Surrogate-model predictions

surrogate r2SCAN+rVV10 run on film of Pm-3m Ni3Si(110) on P-62m Pd2Si(10-10) finished: work per unit area to separate the interface into two free surfaces = 4.16 J m⁻²